These calculated values have been blurred a little, so none is exact.

Note on tellurium occupying germanium or silicon sites at the interface of silicon grown on (001)-oriented Si0.75Ge0.25 (1.66 x 10^14 cm^-2) (remark: the alloy is an ordered stand-in): bulk-to-interface segregation energy ΔE_seg (Si0.75Ge0.25 bulk reference) with approximate r2SCAN meta-GGA is -0.04 eV.
The approximate r2SCAN meta-GGA number for the bulk-to-interface segregation energy ΔE_seg (In0.5Al0.5As bulk reference) of substitutional Ge on the Al or In site at the In0.5Al0.5As/InP(001) heterointerface (0.72 x 10^14 cm^-2) is about 0.0 eV.
At the approximate r2SCAN meta-GGA level, the bulk-to-interface segregation energy ΔE_seg (GaAs bulk reference) for substitutional Be on the Al or Ga site at the Al0.25Ga0.75As/GaAs(001) heterointerface (1.56 x 10^14 cm^-2) is about 0.1 eV.
For Si in place of Al or Ga at the interface of Al0.25Ga0.75N on GaN(0001) (2.85×10¹⁴ per cm²), we find the approximate HSE06 hybrid DFT bulk-to-interface segregation energy ΔE_seg (Al0.25Ga0.75N bulk reference) to be about 0.0 eV.
